Machine-learning estimates, not calculations

| Crystal | Theory | Remark | Interfacial work of separation [J/m^2] |
|---|---|---|---|
| Pna21 CdP2(010) on I-42d CuBS2(101) | ML-r2SCAN+rVV10 | - | 0.8 |
| Pm-3m HfRu(100) on P21/c TaON(100) | ML-r2SCAN+rVV10 | this method failed a lab check: work of separation | 3.5 |
| OsP<sub>2</sub>(010)/ferroelectric orthorhombic HfO<sub>2</sub>(210) | ML-r2SCAN+rVV10 | - | 1.3 |
| Fe(110)/Sr<sub>2</sub>Ta<sub>2</sub>O<sub>7</sub>(010) | ML-r2SCAN+rVV10 | this method failed a lab check: work of separation | 0.9 |
| ScPO<sub>4</sub>(100)/CaBr<sub>2</sub>(010) | ML-r2SCAN+rVV10 | - | 0.5 |
| RuB<sub>2</sub>(001)/TiSb<sub>2</sub>(110) | ML-r2SCAN+rVV10 | - | 3 |
| TiAl(001)/PdHg(101) | ML-r2SCAN+rVV10 | - | 3.5 |
| PdSi(011)/Cr<sub>2</sub>AlC(0001) | ML-r2SCAN+rVV10 | - | 3.6 |